This document contains no calculations or measurements, only machine-learned estimates of what each named method would give. Some random noise has been added.

We report the estimated r2SCAN+rVV10 relaxed work of adhesion for the Mo (110)/Mo$_2$C (101) boundary decorated with chromium at 0.92 monolayer coverage (remark: this method has passed no lab check, and failed one on pairs that react) as 5.42 J/m².
Modelling one hydrogen atom in an interstitial position at the Si (111) face beneath a layer of VIr (remark: an idealized interface) with estimated r²SCAN, one finds that the interface segregation energy (lowest-energy interface site minus semiconductor bulk site) is -1.4 eV.
The predicted E<sub>b</sub> for neutral defects (positive means attraction) for a complex of a vanadium substitutional and fluorine in an interstitial position in diamond cubic silicon (No. 227), using estimated HSE06, is 2.0 eV.
The estimated HSE06 result for the E<sub>b</sub> for neutral defects (positive if bound) of Nb on Si's site next to interstitial H in diamond cubic Si (Fd-3m) is 1.8 eV.
The entry for the interface between In (101) and ZrC (001) containing 11.8 atoms of fluorine per square nanometre (remark: this method has passed no lab check, and failed one on pairs that react) records the estimated r2SCAN+rVV10 relaxed film-substrate work of separation as 1.52 J/m².
For the attachment energy (one extra neutral interstitial joining a neutral cluster, positive if bound) for an interstitial nickel atom trapped by the vacancy-dopant cluster Bi4V in diamond cubic silicon, the estimated HSE06 value is 0.7 eV.
Estimated HSE06 defect binding energy (pair and separate parts all uncharged, positive means bound) for a vacancy on the Se sublattice in the first coordination shell of sulfur on the Se sublattice in 1L WSe$_2$: about 0.78 eV.
For the HfSn/Si (001) heterointerface hosting the Bi_Si substitutional defect (remark: an idealized interface), we find the estimated r²SCAN interface segregation energy (referenced to the dopant inside the semiconductor, negative if the best interface site attracts it) to be -1.1 eV.
With estimated HSE06, the binding energy (neutral pair from neutral constituents, positive = bound) for the Pt–Li complex (Pt$_{i}$–Li$_{Ge}$) in Ge (germanium) is 2.8 eV.
Estimated HSE06 puts the interstitial binding energy (relative to the existing neutral cluster and a distant neutral interstitial, positive if bound) for an interstitial tantalum atom trapped by a single C3V defect in diamond cubic Si (Fd-3m) at about 4.4 eV.
The relaxed work of separation (impurity left on the energetically preferred surface) that estimated r2SCAN+rVV10 assigns to the Pb (001)/LaB$_6$ (111) stack with chlorine at 0.92 monolayer coverage between the layers (remark: this method has passed no lab check, and failed one on pairs that react) is 0.49 J/m².
